# Values estimated by a neural network for known or invented materials (not first-principles results)

ML-DFT (r2SCAN) predicts that Sc3RuC4/Si(110) has an interface energy of 0.23 J/m².

ML-DFT (r2SCAN) gives Ti on BAs(001) an interface energy of -0.57 J/m².

ML-DFT (r2SCAN) gives NbSn2/Ge(001) an interface energy of 0.90 J/m².

ML-DFT (r2SCAN) predicts that MoB/CdZnTe2(110) has an interface energy of 1.86 J/m².